| compound | space group | case | functional | remark | result |
|---|---|---|---|---|---|
| Ce5C2Br9 | Pnma | - | ML-r2SCAN+U+rVV10 | - | hole effective mass mh* 17.2 m_0 |
| LaAuSb | P3m1 | neutral Au vacancy, Au-rich | ML-r2SCAN meta-GGA | - | defect formation energy 0.72 eV |
| TiAl(101) on NaCl(110) (rock salt structure) | - | - | ML-r2SCAN+rVV10 with HSE06 band edges | - | n-type Schottky barrier height 1.69 eV |
| SrSb2 | Pna21 | - | ML-HSE06 hybrid DFT | - | ion-clamped dielectric constant 11.8 |
| a-SiYAlTiOxNy (Si:Y:Al:Ti = 51:25:17:7, O:N = 80:20) | - | - | ML-HSE06 hybrid DFT | a learned potential made the glass | predicted gap with tail states 3.86 eV |
| C10H8MnN6O4Bi2 | P-1 | - | ML-r2SCAN+rVV10 and HSE06 | - | ion-clamped dielectric constant 3.42 |
| Ca2GdRuO6 | Pc | (010) surface, from the bulk band edges | ML-HSE06 hybrid DFT | - | valence band maximum below the vacuum level 6.59 eV |
| Pt2Te3–6H-SiC(000-1) interface | - | - | ML-r2SCAN with HSE06 band edges | this method failed a lab check | n-type Schottky barrier height 1.30 eV |
| amorphous Sn49B44Ga7 oxide | - | - | ML-r2SCAN+rVV10 | a learned potential made the glass | energy of formation -2.02 eV/atom |
| Nd7Nb3GaPd7Au7 | P-62m | - | ML-r2SCAN meta-GGA | - | bulk modulus 108 GPa |
| Ca4MgNiSi2 | I4/mcm | (211) surface | ML-r2SCAN meta-GGA | - | WF 2.81 eV |
| Ir(001) on BAs(110) (zinc blende structure) | - | - | ML-r2SCAN+rVV10 with HSE06 band edges | - | n-type Schottky barrier height 1.56 eV |
| Re solute in Ta at 550 K | - | - | ML-r2SCAN meta-GGA | - | grain boundary segregation free energy -0.15 eV |
| ordered In0.5Ga0.5 | C2/m | (010) surface | ML-r2SCAN meta-GGA | - | WF 4.12 eV |
| C2/m TaAs2(100)/Pnma ScAlO3(100) stack | - | - | ML-r2SCAN+rVV10 with HSE06 band edges | this method failed a lab check | n-type Schottky barrier height 2.56 eV |
| RuCu3Zn4 | P4/mmm | - | ML-r2SCAN meta-GGA | - | shear modulus 55 GPa |
| Li3GeTe3 | P21/c | - | ML-G0W0 with spin-orbit coupling | - | predicted E_gap 2.52 eV |
| Ag7Zn4In | C2/m | - | ML-r2SCAN meta-GGA | - | unscreened plasma frequency 7.53 eV |
| K2NaBi6 | P-421m | - | ML-r2SCAN+rVV10 | - | predicted E_gap 0.00 eV |
| InGaAs2 channel with an a-Y0.7Al0.3O1.5 dielectric | - | - | ML-r2SCAN with hybrid band edges | a learned potential made the glass; this method failed a lab check | CBO (insulator − the semiconductor) 2.81 eV |
| film of Amm2 KNbO3(010) on Pm-3m BaSnO3(100) | - | - | ML-r2SCAN+rVV10 | this method failed a lab check | work of interfacial separation 1.12 J/m2 |
| a-Ga0.06Sb0.24Se0.7 | - | - | ML-r2SCAN meta-GGA | a learned potential made the glass | total dielectric constant (electronic + ionic) 21.1 |
| amorphous Si85Ta15 oxide | - | - | an ML model of a learned potential | - | density 2.93 g/cm³ |
| P63/mmc MoTe2(0001)/R-3 SbI3(01-12) heterojunction | - | - | ML-r2SCAN+rVV10 with HSE06 band edges | - | VBO (film − the substrate) 1.06 eV |